Crystal  Space group  Case  Functional  Remark  Result
(0001)-oriented HoLi3P2 surface  P-3m1  from the bulk band edges  ML-HSE06  4f levels left out  ionization potential (IP) 3.00 eV
KRb2TaTe4  I-42m  -  ML-HSE06  -  estimated electronic band gap 1.89 eV
Ag3NbS4  Pmn2_1  H interstitial defect (H(i))  an ML model of the study of a defect (r2SCAN+rVV10, against HSE06's band edges)  further charges may be stable  defect formation enthalpy at mid-gap E_F under the growth conditions most favourable to the defect 1.46 eV
Ca2LaOSn  Cmmm  -  ML-r2SCAN  -  enthalpy of formation -1.71 eV per atom
HfIn5Sc6  Immm  -  ML-r2SCAN  -  modulus of rigidity 35.4 GPa
Ge4O12Sm2Sr  P-1  -  ML-r2SCAN  -  electron effective mass m* 0.47 m_0
KNiVO4  R-3  at 300 K  ML-r2SCAN+U  -  lattice thermal conductivity κ_pure of isotopically pure material 3.8 W/mK
ZnAl2Si4P2S  R3m  -  ML-r2SCAN  -  electron effective mass m* 0.41 m_0
ordered Al0.5Ga0.5AgGe2As4  C2/m  -  ML-r2SCAN  -  enthalpy of formation -0.09 eV per atom
LuO3Sc  Pnma  -  ML-r2SCAN  -  α_V/3 at 300 K 7.7 10⁻⁶/K
Ru host with Fe solute at T = 850 K  -  -  ML-r2SCAN  -  Gibbs free energy of grain boundary segregation -0.29 eV
Hf6Co9Ni3Os2W2  P-62m  -  ML-r2SCAN  -  modulus of rigidity 93 GPa
ZnGa2O4  Fd-3m  C on O's site  ML-HSE06  further charges may be stable  donor level (+/0) above E_v 2.43 eV
Pu2S5U  Pnma  -  ML-r2SCAN  -  ω_p 0.27 eV
In2IrO5  P-1  -  ML-r2SCANh  -  high-frequency dielectric constant 6.28
NiPt2Te2  C2/c  -  ML-r2SCAN+rVV10  -  bulk modulus K 118 GPa